All values below are estimates from a machine-learned model of what the named method would give, not calculations or measurements. Some random noise has been added.

Q: What is the estimated HSE06 binding energy (positive if they attract) (between neutral defects) for a vacancy–Co defect pair (V$_{\mathrm{O}}$–Co$_{\mathrm{i}}$) in cassiterite (SnO$_{2}$)? A: 1.13 eV.
Modelling the dopant-decorated vacancy Sb2V in α-germanium with interstitial Cl attached with estimated HSE06, one finds that the interstitial binding energy (relative to the existing neutral cluster and a distant neutral interstitial, positive if bound) is 2.6 eV.
The table lists the estimated HSE06 complex binding energy for neutral defects (positive = bound) for a Te–Hf defect pair (TeC–HfSi) in 3C-SiC (F-43m) as about 0.4 eV.
In estimated r2SCAN, the segregation energy per dopant atom associated with one Zn atom in place of a host Si atom where RhSi meets Si(110) (remark: an idealized interface) is about -1.9 eV.
For the Pd interstitial at the RhSn2/Si(001) interface (remark: an idealized interface), the estimated r2SCAN solute segregation energy (energy with the dopant at its preferred interface site less that with it in the semiconductor) is -1.4 eV.
